Properties predicted by machine learning for materials that may not exist

Within ML-DFT (r2SCAN), Ag3In5O9 (space group C2/c) is found to have an electron density of states mass of 0.258 m_e.
Ba2Fe2I5Cl5 (space group No. 164) was studied in ML-r2SCAN+U, where its electron density of states mass equals 8.6 m_e.
Al2In2PoSeI4Cl4 (space group No. 166) was studied in ML-r2SCAN+rVV10, where its electron density of states mass equals 1.26 m_e.
Within ML-r2SCAN+rVV10, LiYSnBr6 (space group P-31c) is found to have an electron density of states mass of 2.8 m_e.
K2FeGeO4 (space group No. 20) was studied in ML-r2SCAN+U, where its electron density of states mass equals 0.43 m_e.
Within ML-DFT (r2SCAN), Rb9Be3Hg7F29 (space group No. 2) is found to have an electron density of states mass of 0.66 m_e.
Within ML-r2SCAN+rVV10, C10H6Br6CuN2 (space group No. 2) is found to have an electron density of states mass of 10.5 m_e.
Within ML-r2SCAN+rVV10, Tl4NpSe4 (space group No. 12) is found to have an electron density of states mass of 6.2 m_e.
Ba2MgTe3 (space group No. 15) was studied in ML-DFT (r2SCAN), where its electron density of states mass equals 0.76 m_e.
Within ML-r2SCAN+U+rVV10, Rb2LiVCl6 (space group P-3m1) is found to have an electron density of states mass of 5.7 m_e.
ZnCr2GeO6 (space group No. 146) was studied in ML-r2SCAN+U, where its electron density of states mass equals 2.9 m_e.
Within ML-DFT (r2SCAN), BaGeF4 (space group No. 38) is found to have an electron density of states mass of 1.27 m_e.
Within ML-DFT (r2SCAN), Rb2NaInH6 (space group No. 225) is found to have an electron density of states mass of 0.39 m_e.
Within ML-r2SCAN+U, FeCoTeO6 (space group No. 7) is found to have an electron density of states mass of 5.1 m_e.
Within ML-r2SCAN+U, Sr2CrBr6 (space group No. 186) is found to have an electron density of states mass of 9.7 m_e.
In3AsTe3 (space group No. 8) was studied in ML-r2SCAN+rVV10, where its electron density of states mass equals 0.081 m_e.